# Output of a DFT surrogate for known or invented materials

ML-DD-r2SCANH with spin-orbit coupling run on RaGeS₃ (P1̄) finished: estimated band gap = 3.84 eV
ML-HSE run on Sr2Cu(AsO4)2 (C2/m) finished: estimated band gap = 4.23 eV
ML-HSE run on C₃H₂N₆O₂ (P2₁2₁2₁) finished: estimated band gap = 4.29 eV
ML-HSE run on Ba₂K₂SbAsO₈ (Cm) finished: estimated band gap = 4.68 eV
ML-HSE run on In₃AgP₂Se₂ (P4̄m2) finished: estimated band gap = 0.96 eV
ML-HSE run on Cr₈Sc₈Sr₇BaO₃₂ (P2₁/c) finished: estimated band gap = 3.89 eV
ML-HSE run on TbFe3C3 (P63/mmc) (remark: 4f levels left out) finished: estimated band gap = 0.00 eV
ML-HSE run on GeMo₂PtO₈ (Immm) finished: estimated band gap = 0.71 eV
ML-G0W0 with spin-orbit coupling run on KAgHfSeS2 (P21/m) finished: estimated band gap = 1.69 eV
ML-HSE run on VCu3P2 (P4/nmm) finished: estimated band gap = 0.00 eV
ML-HSE run on Ta₂Ba₄K₃Cs₃O₁₂ (C2/m) finished: estimated band gap = 3.99 eV
ML-HSE run on RhP₃O₉ (P1̄) finished: estimated band gap = 4.05 eV
ML-HSE run on Mn₃AlSi₂Pd₄Pt₂ (P3̄) finished: estimated band gap = 0.00 eV
ML-HSE run on TlNd₂La₂CsFr₂Te₈ (C2/m) (remark: 4f levels left out) finished: estimated band gap = 1.85 eV
ML-HSE run on platinum vanadium technetium oxide (Pt₈V₇TcO₃₂) (P1) finished: estimated band gap = 1.34 eV
ML-HSE run on chromium sulfide (Cr₁₃S₂₄) (P1̄) finished: estimated band gap = 0.00 eV
ML-HSE run on TlNiNpS3 (R32) finished: estimated band gap = 1.18 eV
ML-HSE run on Ca₃La₇As₄Pd₅ (R3̄c) finished: estimated band gap = 0.00 eV
ML-HSE run on Mg-Sc-Au compound MgSc₅Au₆ (I4/mmm) finished: estimated band gap = 0.00 eV
ML-HSE run on Ga₈Se₁₈B₄ (Cm) finished: estimated band gap = 2.11 eV
ML-G0W0 with spin-orbit coupling run on Al6Cd2HgTe9S3 (C2) finished: estimated band gap = 2.48 eV
ML-HSE06 with spin-orbit coupling run on Ni₃Cu₃FeMnBa₄P₈ (I4̄m2) finished: estimated band gap = 0.00 eV
ML-GW (G0W0@r2SCAN) run on C6H11Br3O2 (P21) finished: estimated band gap = 7.17 eV
ML-HSE run on HfGaSbO₆ (P2₁/c) finished: estimated band gap = 4.46 eV